Surrogate-model predictions

With ML-predicted r2SCAN+rVV10, we obtain for Fe(110) in contact with Ti-terminated 211 MAX-type Ti2SC(0001) (remark: this method has passed no lab check, and failed one on pairs that react) a work of separation W_sep of 4.56 J/m^2. Calculations on Sc5Ge3(10-10) (P6_3/mcm)/BiTi8O7(010) (Cmmm) with ML-predicted r2SCAN+rVV10 yield a work of separation W_sep of 2.37 J/m^2. Calculations on P-6m2 TaN(10-11) on Ia-3 La2O3(110) with ML-predicted r2SCAN+rVV10 (remark: this method failed a lab check: work of separation) yield a work of separation W_sep of 2.8 J/m^2. With ML-predicted r2SCAN+rVV10, we obtain for ZrH2(101) (I4/mmm)/Nb3B4(101) (Immm) a work of separation W_sep of 3.22 J/m^2. With ML-predicted r2SCAN+rVV10, we obtain for Pd(111) in contact with Ta-terminated TaN(0001) (tungsten carbide type) (remark: this method has passed no lab check, and failed one on pairs that react) a work of separation W_sep of 5.66 J/m^2. Calculations on ZrS3(001) (P2_1/m)/BaF2(110) (Fm-3m) with ML-predicted r2SCAN+rVV10 yield a work of separation W_sep of 0.27 J/m^2. Calculations on As(0001) (R-3m)/Bi2Te3(0001) (R-3m) with ML-predicted r2SCAN+rVV10 (remark: this method failed a lab check: work of separation) yield a work of separation W_sep of 0.26 J/m^2. Calculations on Cu(111) in contact with rock salt-type HfN(110) with ML-predicted r2SCAN+rVV10 (remark: this method has passed no lab check, and failed one on pairs that react) yield a work of separation W_sep of 3.13 J/m^2.